Machine-learning estimates, not calculations

CuAu-I ordered InGaAs2, Na_In substitutional defect directly beside one La atom in place of a host In atom, an ordered alloy
functional: surrogate HSE06
energy gain upon La_In(0) + Na_In(0) → La_In–Na_In(0): 0.15 eV

fluorite CaF2, Mn_Ca-F_i pair
functional: ML-predicted HSE06
neutral complex dissociation energy: 2.46 eV

bixbyite In2O3 (space group Ia-3), F_O substitution paired with tantalum replacing an indium atom
functional: ML-predicted HSE06
binding energy (positive if they attract) (between neutral defects): -0.84 eV

AlN, complex formed by an indium-on-aluminum substitution and a vanadium interstitial
functional: ML-DFT-HSE06
binding energy (positive if they attract) (In_Al(0) + vanadium_i(-1) → In_Al–vanadium_i(-1)): 0.54 eV